Estimated by a model fitted to DFT

CsPbBr₃(100) (Pm3̄m)/KErS₂(0001) (R3̄m); estimated r2SCAN+rVV10; work of separation: 0.35 J/m²